Surrogate-model predictions

diamond cubic Si (space group Fd-3m), nearest-neighbour pair of Ag occupying one Si site and the Li_i defect
functional: ML-estimated HSE06
remark: shallow levels aren't counted
location of ε(0/-1) above the valence band edge: 0.77 eV

4H-SiC, Cl on C's site next to O on C's site
functional: ML-predicted HSE06
remark: shallow levels aren't counted
ε(+5/+3) measured down from the conduction band edge: 2.65 eV

polar orthorhombic HfO2, one Fe atom in place of a host Hf atom adjacent to Ba occupying one Hf site
functional: ML-predicted HSE06
charge-conserving binding energy for Ba_Hf(0) + Fe_Hf(+1) → Ba_Hf–Fe_Hf(+1): 0.85 eV